Throughout this document, values are a machine-learned model's estimates of what the named functional would produce, not calculations or measurements. Some random noise has been added.

Evaluating the segregation energy for one Cu atom in an interstitial position at the boundary between Si(110) and a film of ZrSi₂ (remark: an idealized interface) with ML-predicted DFT-r2SCAN gives -2.1 eV.
The best-site segregation energy that ML-predicted DFT-r2SCAN assigns to the S-on-Si substitution in the interfacial region of CoSi₂/Si(111) (remark: an idealized interface) is about -1.5 eV.
Note that the ML-predicted r²SCAN+rVV10 relaxed interfacial work of separation for Sb(0001) bonded to LaOBr(001) with Mg at 10.2 atoms per nm² in between (remark: this method failed a lab check: a work of adhesion's change between two substrates) is about 0.15 J m⁻².
The ML-predicted DFT-HSE06 value of the binding energy of the complex (positive means attraction) for neutral defects for a complex of a Hf-on-Zn substitution and a Si-on-Ga substitution (Hf_Zn–Si_Ga) in indium gallium zinc oxide (P2/m, ordered arrangement of the alloy atoms) is -0.2 eV.
Turning to a layer of Mo(110) on a substrate of La₂SiO₅(100) with 1.1e15 Zr atoms per square centimetre sandwiched between them (remark: this method failed a lab check: a work of adhesion's change between two substrates), the ML-predicted r²SCAN+rVV10 work of separation (relaxed, with the impurity staying on whichever surface gives the lower energy) amounts to 1.51 J m⁻².
The predicted relaxed work of adhesion for the Sn(100)/LaOBr(001) stack with an amount of Cl equivalent to 0.58 ML between the layers (remark: this method failed a lab check: a work of adhesion's change between two substrates), using ML-predicted r²SCAN+rVV10, is about 0.5 J m⁻².
In the ML-predicted DFT-HSE06 description of Be on Ge's site next to interstitial Ti in alpha-quartz GeO2 (P3121), the association energy for neutral pair from neutral constituents (> 0 is attractive) is 7.18 eV.
The ML-predicted DFT-r2SCAN result for the best-site segregation energy (interface minus semiconductor interior) of the vanadium interstitial at the plane of contact between Ru (hcp) and SiGe(100) (remark: an idealized interface) is -3.0 eV.
